Estimates, from a fitted model

For each compound: ML-estimated band-gap energy [eV]; ML-estimated highest optical mode frequency [cm⁻¹]
Ag2CdTeSnSe3 0.9 230
GdSCl 3.4 320
Au0.96Cu0.04CrS2 1.6 430
KBeBi 0.54 550
Bi2GdO4Cl0.73I0.27 2.3 540
AgCu3S4Ti 1.6 420
Ca2MgTeO6 4.3 770
KTaGeSe5 (P-1) 1.4 310